Surrogate-model predictions

compound	system	theory	result
α-Al2O3	Zr in place of one Al atom beside a Be atom occupying an Al site	surrogate HSE06	binding energy (positive if they attract) (Be_Al(0) + Zr_Al(+1) → Be_Al–Zr_Al(+1)) 0.39 eV
cubic In2O3	Be_In substitutional defect paired with Sc substituting for In at nearest-neighbour distance	ML-HSE06	energy gain upon Be_In(+1) + Sc_In(+1) → Be_In–Sc_In(+2) 0.41 eV